Estimates for ideal, clean interfaces

compound & theory & remark & work of separation [J m-2] \\
\hline
CoPt (100)/Ru$_{7}$B$_{3}$ (11-20) & ML-estimated r2SCAN+rVV10 & - & 4.8 \\
P-421c Pd4Se(110) on Fm-3m Pt(100) & ML-estimated r2SCAN+rVV10 & - & 3.9 \\
α-W (100)/Ti$_{2}$InN (0001) & ML-estimated r2SCAN+rVV10 & - & 5.1 \\
Cu$_{3}$Au (100)/Mo (111) & ML-estimated r2SCAN+rVV10 & - & 3.9 \\
TiB$_{2}$ (10-11)/LaZn (110) & ML-estimated r2SCAN+rVV10 & - & 2.7 \\
Zn (0001)/BiOCl (001) stack & ML-estimated r2SCAN+rVV10 & this method failed a lab check: a work of adhesion's change between two substrates & 0.3 \\
P63/mmc Cd(0001) on P63/mmc Lu(10-11) & ML-estimated r2SCAN+rVV10 & - & 2.1 \\
Re (0001)/Mg (0001) & ML-estimated r2SCAN+rVV10 & - & 2.8 \\
LaRhO$_{3}$ (001)/FeAs$_{2}$ (010) & ML-estimated r2SCAN+rVV10 & - & 1.6 \\
Al (111)/corundum-type Ga$_{2}$O$_{3}$ (11−20) stack & ML-estimated r2SCAN+rVV10 & this method failed a lab check: a work of adhesion's change between two substrates & 1.8 \\
V$_{3}$Ge (110)/NaCl (100) & ML-estimated r2SCAN+rVV10 & this method failed a lab check: work of separation & 0.8 \\
Ni (110)/hexagonal C (0001) & ML-estimated r2SCAN+rVV10 & - & 0.9 \\
Ru$_{7}$B$_{3}$ (10-10)/Ca$_{2}$Si (001) & ML-estimated r2SCAN+rVV10 & this method failed a lab check: work of separation & 3.3 \\
KLaTe$_{2}$ (0001)/MgO$_{2}$H$_{2}$ (0001) & ML-estimated r2SCAN+rVV10 & - & 0.4 \\
Ni$_{3}$Se$_{2}$ (01-12)/Lu$_{2}$Ti$_{2}$O$_{7}$ (110) & ML-estimated r2SCAN+rVV10 & this method failed a lab check: work of separation & 0.4 \\
P6/mmm NbB2(0001) on Cmcm HfTe5(010) & ML-estimated r2SCAN+rVV10 & - & 2.1 \\